Machine-learning estimates, not calculations

1. molybdenum (110) [Im$\bar{3}$m]/cobalt aluminide (100) [Pm$\bar{3}$m] interface: estimated r2SCAN+rVV10 W$_{sep}$ 5.67 J m-2
2. diyttrium carbide (0001) [R$\bar{3}$m]/HoHg (111) [Pm$\bar{3}$m] interface: estimated r2SCAN+rVV10 W$_{sep}$ 2.17 J m-2
3. tantalum triselenide (001) [P2$_{1}$/m]/magnesium bismuthate (110) [P4$_{2}$/mnm] interface: estimated r2SCAN+rVV10 (remark: this method failed a lab check: work of separation) W$_{sep}$ 1.08 J m-2
4. Ba$_{2}$PdF$_{6}$ (100) [Cmce]/zinc rhodium oxide (100) [Fd$\bar{3}$m] interface: estimated r2SCAN+rVV10 W$_{sep}$ 1.66 J m-2
5. C2/m SrBi2O4(100) on P-4m2 InGaAs2(100) [zincblende (110)]: estimated r2SCAN+rVV10 W$_{sep}$ 0.63 J m-2
6. NdCd (111) [Pm$\bar{3}$m]/Ge$_{2}$As$_{2}$Te$_{5}$ (0001) [P$\bar{3}$m1] interface: estimated r2SCAN+rVV10 (remark: this method failed a lab check: work of separation) W$_{sep}$ 2.02 J m-2
7. hafnium triselenide (001) [P2$_{1}$/m]/antimony trisulfide (100) [Pnma] interface: estimated r2SCAN+rVV10 W$_{sep}$ 0.24 J m-2
8. Pnma SrCO3(001) on Pnna BiNbO4(010): estimated r2SCAN+rVV10 W$_{sep}$ 1.33 J m-2
9. KPrS$_{2}$ (10$\bar{1}$4) [R$\bar{3}$m]/zinc tin antimonide (110) [I$\bar{4}$2d] interface: estimated r2SCAN+rVV10 W$_{sep}$ 0.47 J m-2
10. iron(II,III) oxide (100) [Fd$\bar{3}$m]/niobium digermanide (0001) [P6$_{2}$22] interface: estimated r2SCAN+rVV10 W$_{sep}$ 2.04 J m-2
11. TbMg (110) [Pm$\bar{3}$m]/VNi$_{3}$ (101) [I4/mmm] interface: estimated r2SCAN+rVV10 W$_{sep}$ 3.55 J m-2
12. NbIr$_{3}$ (110) [Pm$\bar{3}$m]/copper monotelluride (001) [Pmmn] interface: estimated r2SCAN+rVV10 W$_{sep}$ 2.01 J m-2
13. silver (111)/Si-terminated X1 oxyorthosilicate-type lanthanum oxyorthosilicate (010) interface: estimated r2SCAN+rVV10 (remark: this method failed a lab check: a work of adhesion's change between two substrates) W$_{sep}$ 0.68 J m-2
14. platinum digermanide (101) [Pnnm]/yttrium disilicide (001) [I4$_{1}$/amd] interface: estimated r2SCAN+rVV10 W$_{sep}$ 2.02 J m-2
15. R-3m NaErS2(0001) on Pnma YCuS2(001): estimated r2SCAN+rVV10 W$_{sep}$ 0.71 J m-2
16. tungsten (111) [Im$\bar{3}$m]/erbium oxyselenide (0001) [P$\bar{3}$m1] interface: estimated r2SCAN+rVV10 (remark: this method failed a lab check: work of separation) W$_{sep}$ 2.14 J m-2